Surrogate-model predictions for possibly hypothetical materials:

Calculations on the β-Ga0.5Al1.5O3/β-In0.5Al1.5O3 heterojunction grown on β-AlGaO3(010) with an ML model of a dielectric-dependent hybrid + SOC (remark: this method failed a lab check) yield a VBM of β-Al1.5Ga0.5O3 relative to β-Al1.5In0.5O3 of 0.07 eV.
With an ML model of a dielectric-dependent hybrid + SOC, we obtain for the BiGaO3/SrTi0.5Sn0.5O3 heterojunction grown on SrHfO3(001) (remark: this method failed a lab check) a VBM of BiGaO3 relative to SrSn0.5Ti0.5O3 of 1.01 eV.
With an ML model of a dielectric-dependent hybrid + SOC, we obtain for β-Al0.75In0.25GaO3/β-Al1.5Ga0.5O3 on β-Al0.25Ga1.75O3(010) (remark: this method failed a lab check) a VBM of β-Al0.75In0.25GaO3 relative to β-Al1.5Ga0.5O3 of 0.16 eV.
With an ML model of a dielectric-dependent hybrid + SOC, we obtain for the KTaO3/Pb0.5Sr0.5HfO3 heterojunction grown on PbHf0.5Ti0.5O3(001) (remark: this method failed a lab check) a VBM of KTaO3 relative to Sr0.5Pb0.5HfO3 of -0.93 eV.
With an ML model of a dielectric-dependent hybrid + SOC, we obtain for the β-Al1.25In0.25Ga0.5O3/β-Ga1.75Al0.25O3 heterojunction grown on β-Al0.75Ga1.25O3(−201) (remark: this method failed a lab check) a VBM of β-Al1.25In0.25Ga0.5O3 relative to β-Al0.25Ga1.75O3 of -0.04 eV.
With an ML model of a dielectric-dependent hybrid + SOC, we obtain for the PbTiO3/SrTi0.5Hf0.5O3 heterojunction grown on BiScO3(001) (remark: this method failed a lab check) a VBM of PbTiO3 relative to SrHf0.5Ti0.5O3 of 1.29 eV.
Calculations on the β-AlGa0.75In0.25O3/β-Al1.25In0.25Ga0.5O3 heterojunction grown on β-Al0.75Ga1.25O3(010) with an ML model of a dielectric-dependent hybrid + SOC (remark: this method failed a lab check) yield a VBM of β-AlIn0.25Ga0.75O3 relative to β-Al1.25In0.25Ga0.5O3 of 0.07 eV.
With an ML model of a dielectric-dependent hybrid + SOC, we obtain for AgNbO3/KTa0.5Nb0.5O3 on SrZrO3(001) (remark: this method failed a lab check) a VBM of AgNbO3 relative to KTa0.5Nb0.5O3 of 0.55 eV.
With an ML model of a dielectric-dependent hybrid + SOC, we obtain for the β-Al1.25In0.5Ga0.25O3/β-Al0.75In0.5Ga0.75O3 heterojunction grown on β-Al0.75Ga1.25O3(001) (remark: this method failed a lab check) a VBM of β-Al1.25In0.5Ga0.25O3 relative to β-Al0.75In0.5Ga0.75O3 of -0.22 eV.
With an ML model of a dielectric-dependent hybrid + SOC, we obtain for the SrSn0.25Hf0.75O3/BiScO3 heterojunction grown on PbHfO3(001) (remark: this method failed a lab check) a VBM of SrHf0.75Sn0.25O3 relative to BiScO3 of -1.29 eV.
Calculations on the KSb0.5Ta0.5O3/SrZrO3 heterojunction grown on BaSnO3(001) with an ML model of a dielectric-dependent hybrid + SOC (remark: this method failed a lab check) yield a VBM of KTa0.5Sb0.5O3 relative to SrZrO3 of 0.17 eV.
Calculations on β-Al0.25In0.25Ga1.5O3/β-Al0.75In0.5Ga0.75O3 on β-AlIn0.5Ga0.5O3(001) with an ML model of a dielectric-dependent hybrid + SOC (remark: this method failed a lab check) yield a VBM of β-Al0.25In0.25Ga1.5O3 relative to β-Al0.75In0.5Ga0.75O3 of -0.02 eV.